Estimates for ideal, clean interfaces

According to ML-estimated r²SCAN+rVV10, P63/mmc Os(0001) on Fm-3m LaH2(111) has a work of separation (WoS) of 2.9 J/m^2.
At the ML-estimated r²SCAN+rVV10 level, P42/mnm MgF2(101) on Fddd RuAl2(001) shows a work of separation (WoS) of 0.8 J/m^2.
According to ML-estimated r²SCAN+rVV10, VNi$_3$(001) [I4/mmm]/ThCu$_2$P$_2$(0001) [P-3m1] (remark: this method failed a lab check: work of separation) has a work of separation (WoS) of 2.9 J/m^2.
At the ML-estimated r²SCAN+rVV10 level, Na$_2$Te(110) [Fm-3m]/PtS(101) [P4$_2$/mmc] shows a work of separation (WoS) of 1.2 J/m^2.
At the ML-estimated r²SCAN+rVV10 level, YbSi$_2$(10-11) [P6/mmm]/La$_2$TiO$_5$(001) [Pnma] (remark: this method failed a lab check: work of separation) shows a work of separation (WoS) of 1.2 J/m^2.
At the ML-estimated r²SCAN+rVV10 level, Ba$_3$SnO(111) [Pm-3m]/GeSe(100) [Pnma] (remark: this method failed a lab check: work of separation) shows a work of separation (WoS) of 1.2 J/m^2.
According to ML-estimated r²SCAN+rVV10, Pd$_7$Se$_2$(10-1) [P2$_1$/c]/KMgF$_3$(100) [Pm-3m] (remark: this method failed a lab check: work of separation) has a work of separation (WoS) of 0.5 J/m^2.
At the ML-estimated r²SCAN+rVV10 level, V$_8$N(100) [P4$_2$/mnm]/Zr$_2$InN(0001) [P6$_3$/mmc] shows a work of separation (WoS) of 4.5 J/m^2.
According to ML-estimated r²SCAN+rVV10, FeSi(100) [P2$_1$3]/BeO(10-10) [P6$_3$mc] has a work of separation (WoS) of 1.2 J/m^2.
According to ML-estimated r²SCAN+rVV10, polar orthorhombic hafnia-type ZrO$_2$(210) covered by La(111) (remark: this method failed a lab check: a work of adhesion's change between two substrates) has an interfacial cleavage energy of 1.8 J/m^2.
At the ML-estimated r²SCAN+rVV10 level, Im-3m Cs(110) on P-43n Ag3PO4(110) (remark: this method failed a lab check: work of separation) shows a work of separation (WoS) of 1.5 J/m^2.
According to ML-estimated r²SCAN+rVV10, NbIr(110) [P4/mmm]/Ni$_3$S$_2$(10-11) [R32] has a work of separation (WoS) of 3.4 J/m^2.
At the ML-estimated r²SCAN+rVV10 level, ScSi(001) [Cmcm]/BeSe(100) [F-43m] (remark: this method failed a lab check: work of separation) shows a work of separation (WoS) of 1.4 J/m^2.
According to ML-estimated r²SCAN+rVV10, Mo$_3$Si(110) [Pm-3n]/Rh(111) [Fm-3m] has a work of separation (WoS) of 5.1 J/m^2.
At the ML-estimated r²SCAN+rVV10 level, YGa$_2$(11-20) [P6/mmm]/BaZrO$_3$(100) [Pm-3m] (remark: this method failed a lab check: work of separation) shows a work of separation (WoS) of 1.4 J/m^2.
At the ML-estimated r²SCAN+rVV10 level, Pm-3m Sc3InN(100) on Fm-3m HgPo(100) shows a work of separation (WoS) of 2.9 J/m^2.